FrHf2N3 in P-3m1 | ML-r2SCAN | shear modulus 78 GPa